These calculated values have been blurred a little, so none is exact

monoclinic HfO$_2$, Mg–S defect pair (Mg$_{Hf}$–S$_{O}$) by approximate HSE06 -> E(−2/0) - E$_{VBM}$ 2.55 eV
wurtzite GaN [No. 186], As–F defect pair (As$_{N}$–F$_{N}$) by approximate HSE06 -> E(0/+2) - E$_{VBM}$ 2.92 eV